Machine-learning estimates, not calculations

According to surrogate r2SCAN+rVV10, TaSe3 (001) on cubic CdSe (110) (remark: this method failed a lab check: work of separation) has a work per unit area to separate the interface into two free surfaces of 0.3 J m-2. At the surrogate r2SCAN+rVV10 level, CrB4 (001) on CaSb2O6 (10-11) (remark: this method failed a lab check: work of separation) shows a work per unit area to separate the interface into two free surfaces of 2.31 J m-2. At the surrogate r2SCAN+rVV10 level, Fm-3m Pd(100) on Pm-3m PrCd(111) shows a work per unit area to separate the interface into two free surfaces of 3.85 J m-2. At the surrogate r2SCAN+rVV10 level, V2GaC (0001) on YRh2 (110) shows a work per unit area to separate the interface into two free surfaces of 4.55 J m-2. According to surrogate r2SCAN+rVV10, Pm-3m Sc3InN(110) on Fm-3m ThGe(100) has a work per unit area to separate the interface into two free surfaces of 1.7 J m-2. According to surrogate r2SCAN+rVV10, NdGa2 (10-11) on OsSb2 (010) (remark: this method failed a lab check: work of separation) has a work per unit area to separate the interface into two free surfaces of 1.76 J m-2. At the surrogate r2SCAN+rVV10 level, AuZn (111) on Pd3S (001) shows a work per unit area to separate the interface into two free surfaces of 2.85 J m-2. At the surrogate r2SCAN+rVV10 level, PtSb (10-10) on WS2 (0001) (remark: this method failed a lab check: work of separation) shows a work per unit area to separate the interface into two free surfaces of 0.3 J m-2. According to surrogate r2SCAN+rVV10, PtTe2 (0001) on BaSiO3 (001) (remark: this method failed a lab check: work of separation) has a work per unit area to separate the interface into two free surfaces of 0.33 J m-2. According to surrogate r2SCAN+rVV10, Cu(001) on CeO2(111) (fluorite structure) (remark: this method failed a lab check: a work of adhesion's change between two substrates) has a reversible work per unit area to separate the interface into two free surfaces of 1.46 J m-2. At the surrogate r2SCAN+rVV10 level, Cu2CdSnS4 (001) on Co3O4 (100) shows a work per unit area to separate the interface into two free surfaces of 1.55 J m-2. At the surrogate r2SCAN+rVV10 level, R-3m Bi2GeTe4(0001) on R-3m Ca2PI(0001) shows a work per unit area to separate the interface into two free surfaces of 0.17 J m-2. At the surrogate r2SCAN+rVV10 level, DyH2 (110) on V8N (100) shows a work per unit area to separate the interface into two free surfaces of 2.46 J m-2. At the surrogate r2SCAN+rVV10 level, tetragonal ZrO2 (100) on CaZn2As2 (0001) shows a work per unit area to separate the interface into two free surfaces of 1.19 J m-2. According to surrogate r2SCAN+rVV10, ScSi (111) on MgI2 (0001) (remark: this method failed a lab check: work of separation) has a work per unit area to separate the interface into two free surfaces of 0.26 J m-2. According to surrogate r2SCAN+rVV10, CuPd(110) on CaWO4(001) (scheelite structure) (remark: this method failed a lab check: a work of adhesion's change between two substrates) has a reversible work per unit area to separate the interface into two free surfaces of 0.65 J m-2.